Estimates for ideal, clean interfaces

At the ML-r²SCAN+rVV10 level, the Pm$\bar{3}$m TiRe(100)/P4/nmm SrHBr(001) interface (remark: this method failed a lab check: work of separation) shows a work of separation of 0.6 J/m2.